Machine-learning estimates, not calculations

hexagonal gallium mononitride, strontium-vacancy pair (Sr_{Ga}–V_{Ga}); surrogate HSE06 hybrid DFT; Eb (> 0 is attractive) for (Sr_{Ga}–V_{Ga})•• from Sr_{Ga}• + V_{Ga}• 2.69 eV